The following values are all machine-learning estimates of the named functional's results, rather than calculations or measurements. Some random noise has been added.

Property: segregation energy (energy change on moving the dopant from inside the semiconductor to its most stable interface site); system: an interstitial manganese atom at the interface of silicon(110) with an overlayer of Mo3Ge (remark: an idealized interface); ML-predicted DFT-r2SCAN value: -2.29 eV.
For an interface holding silicon impurities at 5.3e14 cm⁻² between iron(110) and hafnium carbide (001) (rock salt type) (remark: this method has passed no lab check, and failed one on pairs that react), the impurity-modified work of separation at the ML-predicted r2SCAN+rVV10 level of theory is 2.7 J m-2.
Next is substitutional selenium located at the silicon(001)/a-Sc0.6La0.4O1.5 boundary (remark: an idealized interface; a learned potential made the glass), where ML-predicted DFT-r2SCAN puts the segregation energy (energy change on moving the dopant from inside the semiconductor to its most stable interface site) at about -1.47 eV.
Question: For the Nb_i defect attached to a vacancy with four S on neighbouring lattice sites in diamond-cubic Ge (Fd-3m) (remark: all defects neutral), what is the incremental interstitial binding energy in ML-predicted DFT-HSE06? Answer: about 2.21 eV.
Using ML-predicted DFT-r2SCAN, we find that the solute segregation energy (energy with the dopant at its preferred interface site less that with it in the semiconductor) for the a-Nb2O5/silicon(001) interface with antimony on a host lattice site (remark: an idealized interface; a learned potential made the glass) is -0.6 eV.
ML-predicted DFT-r2SCAN puts the segregation energy per atom (most stable interface position minus a position inside the semiconductor) for beryllium on a host lattice site at the boundary between germanium(001) and a film of platinum (fcc) (remark: an idealized interface) at -1.2 eV.
Using ML-predicted DFT-HSE06, we find that the interstitial binding energy (relative to the existing neutral cluster and a distant neutral interstitial, positive if bound) for the Pt_i defect bound to a single In4V defect in diamond cubic Si (Fd-3m) is 1.5 eV.
[ML-predicted DFT-HSE06] The binding energy of the complex for neutral pair from neutral constituents (positive if bound) for the Li-Cu pair (Li_i–Cu_i) in diamond cubic silicon is 0.8 eV.
ML-predicted DFT-HSE06 puts the pairing energy (isolated defects minus complex) for neutral pair from neutral constituents for a cadmium-for-silicon substitution complexed with gold in an interstitial position in zircon-type hafnium orthosilicate at 3.7 eV.
Evaluating the pairing energy (neutral defects, energy cost of separating the pair) for a Sc–Zr defect pair (Sc_Si–Zr_i) in diamond cubic elemental silicon (Fd-3m, no. 227) with ML-predicted DFT-HSE06 gives 2.13 eV.
With the ML-predicted DFT-r2SCAN functional, the solute segregation energy (energy with the dopant at its preferred interface site less that with it in the semiconductor) for phosphorus on the Si sublattice where aluminum meets silicon(111) (remark: an idealized interface) works out to -0.92 eV.
Method: ML-predicted DFT-r2SCAN; property: segregation energy (minimum dopant energy over interface sites minus its energy within the semiconductor); structure: a single sulfur interstitial at the buried interface of Pd3Sn-covered SiGe(110) (remark: an idealized interface); value: about -3.1 eV.
We report the ML-predicted DFT-r2SCAN segregation energy (final minus initial energy as the dopant leaves the semiconductor interior for the best interface site) for aluminum occupying one Ge site at an interface site in the platinum digermanide/germanium(111) stack (remark: an idealized interface) as about -0.8 eV.
